RhSi contact to c-BN(001) / ML-r2SCAN with HSE06 band edges (remark: this method failed a lab check) / electron barrier 3.16 eV
MnFeAl (space group Pnma) / ML-PBEsol / resistivity at 300 K 53 μΩ cm
KNaLaNbO5 (space group P4/nmm), La-site Sc (Sc_La) / ML-r2SCAN with HSE06 band edges (remark: further charges may be stable) / transition level above valence band (0/-1) 4.95 eV
β-(Al0.625Ga0.375)2O3–β-(Al0.75In0.25)2O3 heterointerface, coherently strained to (010)-oriented β-Al1.25Ga0.75O3 / an ML model of a dielectric-dependent hybrid+SOC (remark: this method failed a lab check) / electron barrier from the first layer into the second -0.66 eV
Cu2Ta4O11 (space group P21/m), T/K = 300 / ML-r2SCAN+U / isotopically pure lattice thermal conductivity 1.57 W/(m K)
cubic BP(100)/tetragonal CuInSe2(101) stack / ML-r2SCAN+rVV10 with HSE06 band edges / valence offset (film less substrate) 0.05 eV
Bi (space group R-3m), dilute Rh solute / ML-r2SCAN+rVV10 / heat of solution from its element 1.18 eV
β-AlIn0.5Ga0.5O3–β-AlIn0.25Ga0.75O3 heterointerface, coherently strained to (−201)-oriented β-Al0.5Ga1.5O3 / an ML model of a dielectric-dependent hybrid+SOC (remark: this method failed a lab check) / electron barrier from the first layer into the second 0.38 eV
Rb2Mg3Te4 (space group Ibam) / ML-r2SCAN+rVV10 / formation energy -1.19 eV per atom
Ca3Cu2Zn2As4 (space group P-3m1), Zn-site Ti (Ti_Zn) / ML-r2SCAN with HSE06 band edges (remark: further charges may be stable) / transition level above valence band (0/-1) 0.45 eV
dicalcium manganate (Ca2MnO4) (space group I4/mmm) / ML-r2SCAN+U (remark: without LO-TO splitting) / highest zone-center phonon frequency 675 cm⁻¹
Cs2Sc2Sb2S9 (space group P222) / ML-r2SCAN and r2SCAN+rVV10 / static dielectric constant 10.0
lithium scandate (LiScO2) (space group I41/amd), (310)-oriented surface, from the bulk band edges / ML-HSE06 / ionization potential 6.32 eV
YAsO4 (space group I41/a) / ML-r2SCAN+rVV10 / hole mass 4.2 m_e
CrVMoO7 (space group P-1), neutral V vacancy, V-rich / ML-r2SCAN+U / formation energy 10.57 eV
CuInAs2Se6 (space group P31c) / ML-r2SCAN+rVV10 / mean lattice thermal conductivity with one isotope of each element at 300 K by the Boltzmann equation in r2SCAN 1.05 W/(m K)
Sc3Nb3Cu4Ge9 (space group Immm) / ML-r2SCAN / plasma frequency 2.37 eV
Ba6WO6F6 (space group P-62m) / ML-GW (G0W0 from r2SCAN) / predicted band gap 5.92 eV
HfZrN2F2 (space group R-3m) / ML-r2SCAN and r2SCAN+rVV10 / static dielectric constant 25.0
Rb2AgTaS4 (space group Fddd) / ML-r2SCAN and r2SCAN+rVV10 / static dielectric constant 6.6
BaNb2O6 (space group C2221), O migration by the vacancy mechanism, charge: -2, path: the easiest / ML-r2SCAN on a learned potential's paths / migration barrier 0.86 eV
SrAl4S7 (space group Pmn21), (010)-oriented surface, from the bulk band edges / ML-HSE06 / ionization potential 6.86 eV
orthorhombic PdSe2(001) covered by tetragonal TiAl(101) / ML-r2SCAN+rVV10 with HSE06 band edges (remark: this method failed a lab check) / electron barrier 0.36 eV
NaLi5P2 (space group C2/m) / ML-r2SCAN+rVV10 / bulk modulus 35.7 GPa